Surrogate-model predictions

Within ML-estimated DFT-HSE06, Be on Hf's site next to interstitial O in HfZrO4 in Pc (an ordered alloy) is found to have a pairing energy (energy cost of separating the pair) for Fermi level at the host's own trapped hole's level of 0.85 eV. A pair made of Fe incorporated on the Mo sublattice and Ge incorporated on the Mo sublattice in 2H-MoS₂ was studied in estimated DFT-HSE06 (remark: shallow levels aren't counted), where its transition level ε(-1/-2) measured from the VBM equals 0.85 eV. Li on Zn's site next to Li on Zn's site in zinc-blende ZnSe in F-43m was studied in ML-DFT-HSE06, where its pairing energy (energy cost of separating the pair) for Li_Zn′ + Li_Zn′ -> (Li_Zn–Li_Zn)′′ equals -0.43 eV. Within ML-DFT-HSE06, C on O's site next to W on Sc's site in cubic Sc2O3 in Ia-3 is found to have a pairing energy (energy cost of separating the pair) for C_O•••• + W_Sc•• -> (C_O–W_Sc)•••••• of -1.2 eV. Within estimated DFT-HSE06, a pair made of interstitial Li and interstitial Na in monoclinic Ga₂O₃ is found to have a pairing energy (energy cost of separating the pair) for neutral defects of -0.19 eV. Within estimated DFT-HSE06, a pair made of La incorporated on the W sublattice and Sc incorporated on the W sublattice in 2H-WSe₂ in P6₃/mmc, #194 is found to have a pairing energy (energy cost of separating the pair) for La_W× + Sc_W× -> (La_W–Sc_W)× of 1.15 eV. Within ML-predicted DFT-HSE06, As on In's site next to Zn on In's site in zinc-blende InP in F-43m (remark: shallow levels aren't counted) is found to have an acceptor ionization energy (0/-1) of 1.18 eV. Within ML-estimated DFT-HSE06, a pair made of B incorporated on the La sublattice and P incorporated on the O sublattice in A-type La₂O₃ (remark: shallow levels aren't counted) is found to have a transition level ε(+1/-1) measured from the VBM of 2.78 eV. A pair made of Ta incorporated on the Al sublattice and the Al self-interstitial in wurtzite AlN in P6₃mc, #186 was studied in ML-DFT-HSE06 (remark: shallow levels aren't counted), where its transition level ε(+5/+3) measured down from the CBM equals 3.57 eV. Within surrogate DFT-r2SCAN, Bi migration by the interstitial mechanism in ZrO2 in P21/c (monoclinic, charge +5) is found to have a migration barrier of 2.29 eV. Interstitial Pt (Ptᵢ) diffusion in zinc-blende GaP (q = 0) was studied in ML-DFT-r2SCAN, where its migration barrier equals 0.69 eV. A pair made of Cl incorporated on the N sublattice and W incorporated on the Ga sublattice in wurtzite GaN in P6₃mc, #186 was studied in estimated DFT-HSE06 (remark: shallow levels aren't counted), where its transition level ε(+5/+4) measured from the VBM equals 0.48 eV.